## VNb3B4O16 [P-4m2], temperature: 300
ML-r2SCAN results
average lattice thermal conductivity κ$_{L}$ at 300 K without isotope scattering (Boltzmann transport equation, r2SCAN): 31.1 W/m·K

## BaNdGaO4 [I4mm], at 300 K
ML-r2SCAN results
isotope-pure lattice thermal conductivity (LTC): 4.2 W/m·K

## Ba$_{3}$GaGe$_{3}$InS$_{9}$ [P2$_{1}$], 300 K
ML-r²SCAN+rVV10 results
isotope-pure lattice thermal conductivity (LTC): 0.79 W/m·K

## MnNa$_{6}$S$_{4}$ [P6$_{3}$mc], 300 K
ML-r2SCAN results
isotope-pure lattice thermal conductivity (LTC): 1.40 W/m·K

## B$_{2}$CoGaO$_{6}$ [R$\bar{3}$], 300 K
ML-r²SCAN+U results
isotope-pure lattice thermal conductivity (LTC): 30.6 W/m·K

## LiO$_{6}$SbTe [P$\bar{3}$1c], 300 K
ML-r2SCAN results
isotope-pure lattice thermal conductivity (LTC): 6.9 W/m·K

## O$_{6}$Pa$_{2}$Zn [I$\bar{4}$2d], 300 K
ML-r2SCAN results
isotope-pure lattice thermal conductivity (LTC): 3.5 W/m·K

## AsCK$_{2}$O$_{7}$P [P2$_{1}$/m]
ML-r2SCAN results
average lattice thermal conductivity κ$_{L}$ at 300 K without isotope scattering (Boltzmann transport equation, r2SCAN): 0.73 W/m·K

## Al$_{2}$BaGa$_{2}$O$_{7}$ [R32]
ML-r2SCAN results
average lattice thermal conductivity κ$_{L}$ at 300 K without isotope scattering (Boltzmann transport equation, r2SCAN): 2.47 W/m·K

## Mg2Al2In2SnTe2Se7 [P-3m1], at 300 K
ML-r²SCAN+rVV10 results
isotope-pure lattice thermal conductivity (LTC): 2.94 W/m·K

## CCoLaO$_{6}$Y [P$\bar{1}$], 300 K
ML-r2SCAN results
isotope-pure lattice thermal conductivity (LTC): 2.85 W/m·K

## Ti3Pt4Bi4 [I-42m], temperature: 300
ML-r2SCAN results
average lattice thermal conductivity κ$_{L}$ at 300 K without isotope scattering (Boltzmann transport equation, r2SCAN): 7.5 W/m·K